Surrogate-model predictions

When C on La's site next to Ti on La's site in hexagonal La2O3 (space group P-3m1) is calculated with ML-HSE06 hybrid DFT, the pairing energy ((C_La-Ti_La)^{+4} formed from C_La^{+3} + Ti_La^{+1}, positive = bound) is 0.56 eV. When a Cl_i-Ga_Al pair in wurtzite aluminum nitride (space group P6_3mc, hexagonal) is calculated with ML-estimated HSE06 hybrid DFT, the pairing energy ((Ga_Al-Cl_i)^{+1} formed from Ga_Al^{0} + Cl_i^{+1}, positive = bound) is 0.12 eV. We ran surrogate HSE06 hybrid DFT on a N_i-H_i pair in diamond-cubic germanium and found that its pairing energy ((H_i-N_i)^{0} formed from H_i^{+1} + N_i^{-1}, positive = bound) is 2.24 eV. We ran surrogate HSE06 hybrid DFT on Sr on Si's site next to Zr on Si's site in β-Si3N4 (space group P63/m) and found that its pairing energy (Fermi level at the valence band maximum, positive = bound) is 0.48 eV. We ran estimated HSE06 hybrid DFT on a S_Si-Ag_Si pair in diamond cubic silicon (space group Fd-3m, cubic) and found that its pairing energy (Fermi level in the middle of the gap, positive = bound) is 2.09 eV. We ran ML-predicted HSE06 hybrid DFT on a K_i-Ge_In pair in bixbyite indium oxide (space group Ia-3, cubic) and found that its pairing energy (Fermi level at the host's own trapped hole's level, positive = bound) is -0.14 eV. We ran estimated HSE06 hybrid DFT on a Na_Ga-N_O pair in beta-gallium oxide (space group C2/m, monoclinic) and found that its pairing energy ((N_O-Na_Ga)^{+3} formed from N_O^{+3} + Na_Ga^{0}, positive = bound) is 3.72 eV. When a Be_i-Mg_Hf pair in baddeleyite-type hafnium oxide is calculated with ML-HSE06 hybrid DFT, the pairing energy ((Mg_Hf-Be_i)^{0} formed from Mg_Hf^{-2} + Be_i^{+2}, positive = bound) is 1.91 eV. We ran ML-HSE06 hybrid DFT on vanadium in an interstitial position neighboring a chlorine-on-oxygen substitution in monoclinic zirconia and found that its pairing energy ((Cl_O-vanadium_i)^{+1} formed from Cl_O^{+1} + vanadium_i^{0}, positive = bound) is 0.24 eV. When a Na_i-Sn_Ge pair in zinc-blende SiGe (chemically ordered alloy) is calculated with ML-predicted HSE06 hybrid DFT, the pairing energy (Fermi level at the conduction band minimum, positive = bound) is 0.11 eV. When a V_Si-Be_Hf pair in hafnium silicate (HfSiO4) (space group I4_1/amd, tetragonal) is calculated with ML-estimated HSE06 hybrid DFT, the pairing energy ((Be_Hf-V_Si)^{-2} formed from Be_Hf^{-2} + V_Si^{0}, positive = bound) is 0.93 eV. When a H_i-Sc_Zn pair in IGZO (InGaZnO4) (space group P2/m, monoclinic) (chemically ordered alloy) is calculated with ML-HSE06 hybrid DFT, the pairing energy ((Sc_Zn-H_i)^{+2} formed from Sc_Zn^{+1} + H_i^{+1}, positive = bound) is -0.22 eV. We ran ML-predicted HSE06 hybrid DFT on C on N's site next to Ta on Ga's site in wurtzite GaN (space group P63mc) and found that its pairing energy (Fermi level in the middle of the gap, positive = bound) is 1.41 eV. When a Fe_i-Co_i pair in boron nitride (BN) (space group F-43m, cubic) is calculated with ML-HSE06 hybrid DFT, the pairing energy ((Co_i-Fe_i)^{0} formed from Co_i^{0} + Fe_i^{0}, positive = bound) is 1.25 eV. We ran ML-predicted HSE06 hybrid DFT on a C_Si-Ag_Si pair in zinc-blende silicon carbide and found that its pairing energy (Fermi level in the middle of the gap, positive = bound) is 0.61 eV. When a Sn_Al-Si_Al pair in α-alumina (space group R-3c, rhombohedral) is calculated with ML-HSE06 hybrid DFT, the pairing energy ((Si_Al-Sn_Al)^{+2} formed from Si_Al^{+1} + Sn_Al^{+1}, positive = bound) is -0.4 eV. When an O_As-Hf_Al pair in zinc-blende aluminum arsenide is calculated with estimated HSE06 hybrid DFT, the pairing energy ((Hf_Al-O_As)^{-1} formed from Hf_Al^{0} + O_As^{-1}, positive = bound) is 1.29 eV. When a Ti_In-Be_Ga pair in CuAu-I ordered InGaAs2 (space group P-4m2, tetragonal) (chemically ordered alloy) is calculated with estimated HSE06 hybrid DFT, the pairing energy (Fermi level at the conduction band minimum, positive = bound) is 0.23 eV. We ran ML-estimated HSE06 hybrid DFT on a Se_As-F_As pair in zinc-blende gallium arsenide and found that its pairing energy ((F_As-Se_As)^{+1} formed from F_As^{0} + Se_As^{+1}, positive = bound) is 0.48 eV. When an O_i-Sc_Si pair in quartz (silica) (space group P3_221, trigonal) is calculated with ML-HSE06 hybrid DFT, the pairing energy ((Sc_Si-O_i)^{+2} formed from Sc_Si^{+1} + O_i^{+1}, positive = bound) is 2.11 eV. When As on Zn's site next to N on O's site in wurtzite ZnO (space group P63mc) is calculated with estimated HSE06 hybrid DFT, the pairing energy (neutral pair from neutral constituents, positive = bound) is 2.45 eV. When Ca on Be's site next to interstitial vanadium (V, which isn't a vacancy) in wurtzite BeO (space group P63mc) is calculated with ML-HSE06 hybrid DFT, the pairing energy (Fermi level at the conduction band minimum, positive = bound) is 0.61 eV. We ran ML-HSE06 hybrid DFT on a K_i-In_Ti pair in anatase titanium dioxide and found that its pairing energy (Fermi level in the middle of the gap, positive = bound) is 0.18 eV. When Cl on Te's site next to W on Zn's site in ZnTe (space group F-43m) is calculated with ML-estimated HSE06 hybrid DFT, the pairing energy ((Cl_Te-W_Zn)^{+1} formed from Cl_Te^{+1} + W_Zn^{0}, positive = bound) is 0.58 eV.